Task: estimate the ML-r²SCAN result for In₃MnV₂ in P6₃/mmc, hexagonal.
Answer: ν 0.25